Estimates, from a fitted model

Columns: ML-estimated highest phonon frequency [cm⁻¹]; ML-estimated volume per atom [Å³]; ML-estimated Debye θ [K]; ML-estimated enthalpy of formation from the elements [eV/atom]; ML-estimated shear modulus [gigapascals]
CoNb<sub>9</sub>Li<sub>8</sub>HO<sub>28</sub>: 1031 10.7 523 -2.66 61
BaCaGeS4: 437 26 250 -1.66 19
KTbO2: 463 16.4 394 -3.04 53
FGeN: 897 12.8 445 -1.23 51
FeAgK<sub>2</sub>BaF<sub>8</sub>: 534 16.0 277 -2.90 19
Ba<sub>0.7</sub>Sr<sub>0.3</sub>H<sub>2</sub>: 1096 17.2 271 -0.62 20
Ca2MgMoO6: 803 11.5 565 -2.89 77
CdBr<sub>2</sub>O<sub>6</sub>: 839 15.6 228 -0.33 15
NiKCBrO<sub>6</sub>: 1270 14.1 300 -0.95 18
K<sub>0.98</sub>Ca<sub>0.02</sub>Mn<sub>0.06</sub>Zn<sub>0.01</sub>FeS<sub>1.94</sub>: 410 25 238 -1.01 12
Sr2Fe0.6Ni0.4TeO6: 758 12.5 419 -2.30 59
Pb<sub>2</sub>Eu<sub>2</sub>O<sub>7</sub>: 639 14.1 351 -2.19 68
Ni0.05Ti0.95Si2: 427 14.1 690 -0.58 120
Pr3Ag6S2Br11: 231 27 156 -1.34 12
MgCl<sub>12</sub>N<sub>2</sub>: 1050 26 172 -0.32 4.5
VGaO<sub>4</sub>: 990 11.9 514 -2.29 54
SnCrLiO<sub>4</sub>: 740 10.8 527 -2.21 71
PtCs<sub>2</sub>F<sub>4</sub> (space group P4/mmm): 511 23 155 -2.32 10
AlCr2Pr2 (space group P6_3/mmc): 308 22 228 -0.12 26
Zr<sub>3.68</sub>Ta<sub>0.32</sub>AlC<sub>3</sub>: 632 14.9 569 -0.93 120
AlS: 478 21 323 -1.22 21
Sn<sub>4</sub>K<sub>3</sub>Ag: 207 36 169 -0.29 9
CsInH<sub>2</sub>CO<sub>5</sub>: 2859 13.3 275 -1.63 18
Pt<sub>3</sub>Mg<sub>4</sub>Te<sub>16</sub> (space group C2/m): 220 28 194 -0.45 22
LiGa(TeO4)2: 851 10.9 500 -1.52 73
AgCrSi2O6: 1062 11.0 539 -2.49 65
KPt2I5: 192 35 108 -0.56 6.9
K<sub>2</sub>SiAsI<sub>3</sub>F<sub>12</sub>: 768 19.3 183 -2.27 9
CSeF: 1523 18.2 167 -0.47 5.6
ZnSr<sub>3</sub>Sb<sub>2</sub>Se<sub>9</sub>: 253 28 200 -1.10 17
HfC<sub>0.17</sub>P<sub>0.83</sub>: 475 16.7 371 -1.42 100
Mn<sub>2.32</sub>Ge<sub>0.68</sub>O<sub>4</sub>: 724 11.4 488 -2.08 54